The following values are all machine-learning estimates of the named functional's results, rather than calculations or measurements. Some random noise has been added.

Using surrogate r²SCAN, we find that the work of separation after relaxation for MnP-structured NiGe(011) coated with Fe(110), with 4.7e14 boron atoms per square centimetre at the boundary (remark: not checked against measurements) is 2.8 J m-2.
The surrogate HSE functional places the binding energy (positive if they attract) (between neutral defects) for Re_In–Fe_Ga in indium gallium zinc oxide InGaZnO₄ (P2/m, ordered alloy) at about 0.51 eV.
Estimated pairing energy (neutral defects, positive if bound) for P on O's site next to interstitial O in cubic Sc2O3 (Ia-3) (surrogate HSE): 2.5 eV.
Note on beryllium at a site normally held by Si sitting between the LaGe (relaxed from COD 7222537) film and the Si(111) surface (remark: an idealized interface): solute segregation energy (energy with the dopant at its preferred interface site less that with it in the semiconductor) with surrogate r²SCAN is -1.7 eV.
The surrogate HSE result for the binding energy of the complex (> 0 is attractive) for neutral pair from neutral constituents of a niobium–calcium defect pair (Nb_i–Ca_Ge) in tetragonal GeO2 is 6.02 eV.
Note that the surrogate HSE stepwise interstitial binding energy for one hydrogen atom in an interstitial position held at a vacant site bordered by two Zn in substitutional positions in diamond cubic Si (Fd-3m) (remark: all defects neutral) is about 2.32 eV.
The short answer is that the surrogate r²SCAN bulk-to-interface transfer energy (dopant energy at the best interface site minus that in the semiconductor) for the sulfur interstitial at the plane of contact between Nb3Pt and Si(001) (remark: an idealized interface) is -2.1 eV.
For a system consisting of a single chromium interstitial at the interface between ScGe (CrB type) and Si(001) (remark: an idealized interface), the surrogate r²SCAN interface segregation energy (referenced to the dopant inside the semiconductor, negative if the best interface site attracts it) is -1.9 eV.
For the interfacial work of separation of Tl(0001) on ζ-Fe2N-structured W2C(111) with carbon at 0.36 monolayer coverage trapped beneath the film (remark: not checked against measurements), surrogate r²SCAN yields 1.0 J m-2.
